formula & symmetry & case & functional & result \\
\hline
cubic Mg$_3$ZnN & Pm$\bar{3}$m, cubic & (111)-oriented surface & ML-DFT-r2SCAN & adsorption energy of OH by r2SCAN -2.08 eV \\
HgSi4C4 & P3m1 & (10-15) surface & an ML model of the study of adsorption in HSE06+D4 (starting from r²SCAN's structures) & adsorption energy of S by HSE06+D4 -1.60 eV \\